Machine-learning estimates, not calculations

Formula  Method  Work of interfacial separation [J m-2]
Ni<sub>3</sub>N(0001) deposited on Sc<sub>5</sub>Si<sub>3</sub>(0001)  estimated r²SCAN+rVV10  3.92
OsSb<sub>2</sub>(101) deposited on MoSe<sub>2</sub>(0001)  estimated r²SCAN+rVV10  0.44